Learned estimates of DFT results for real and hypothetical materials (not first-principles results)

When the (100) surface of ZnCdS2 in Pmn21 is calculated with ML-r2SCAN+rVV10, the half the trace of the surface stress tensor (tensile positive) is 0.16 N/m.